Estimated by a model fitted to DFT

estimated r2SCAN+rVV10 gives hexagonal BeO(10-10) grown on orthorhombic perovskite BaTiO3(100) an ideal work of separation (W_sep) of 1.1 J m-2. estimated r2SCAN+rVV10 predicts that tetragonal Hf2Ge(112) grown on cubic PrH2(111) has an ideal work of separation (W_sep) of 1.99 J m-2. estimated r2SCAN+rVV10 predicts that tetragonal V8N(100) grown on tetragonal Ti5Si4(001) has an ideal work of separation (W_sep) of 4.51 J m-2. estimated r2SCAN+rVV10 predicts that trigonal Sc2C(0001) grown on Mn5Si3-type Y5Si3(10-10) has an ideal work of separation (W_sep) of 2.57 J m-2. estimated r2SCAN+rVV10 gives Na(110) on top of B-ended AlB2(0001) (aluminium diboride type) (remark: this method has passed no lab check, and failed one on pairs that react) a separation work of 2.02 J m-2. estimated r2SCAN+rVV10 gives P63mc MoN(10-10) on Fm-3m Co2FeAl(110) an ideal work of separation (W_sep) of 3.79 J m-2. estimated r2SCAN+rVV10 predicts that tetragonal Fe2B(101) grown on face-centered cubic Ag(111) has an ideal work of separation (W_sep) of 2.32 J m-2. estimated r2SCAN+rVV10 predicts that cubic SrTl(100) grown on tetragonal Ba2CaWO6(001) (remark: this method failed a lab check: work of separation) has an ideal work of separation (W_sep) of 1.99 J m-2.